ML estimates.

Crystal, Space group, Theory, Energy of the next conduction band above the lowest one [eV]
CuAuSI, Pna21, ML-r2SCAN+rVV10, 0.04